Output of a DFT surrogate:

Crystal	Symmetry	System	Functional	Result
Hf3GeCN	#164	(10-10) face	ML-r2SCAN	isotropic part of the surface stress tensor (positive for tension) 1.02 N/m
Ti2OBi	#123	-	ML-r2SCAN	R(450 nm) 48.8 %
Li6Si2GeSe3O6	#2	-	ML-HSE06	estimated band gap with SOC 4.06 eV
Sr4Ta5Fe4MoPt2	#11	-	ML-r2SCAN	lowest free-carrier plasma energy 0.92 eV